Compound; Space group; Case; Functional; Remark; Result
Bi2O2S (110) on a Ge (100) substrate; -; -; ML-r2SCAN+rVV10; this method failed a lab check; ideal work of separation (W_sep) 0.9 J/m²
HfMo2O8; C2/c; C on O's site; ML-r2SCAN with HSE06 band edges; further charges may be stable; ε(+/0) − Ev 3.3 eV
NaLa26Mg7Cd6; P-1; -; ML-r²SCAN; -; B0 30 GPa
amorphous Mg0.5Si0.5O1.09N0.27 on monolayer MoS2; -; -; ML-r2SCAN with hybrid band edges; "a learned potential made the glass; this method failed a lab check"; conduction-edge offset (Mg0.5Si0.5O1.09N0.27 minus MoS2) 2.8 eV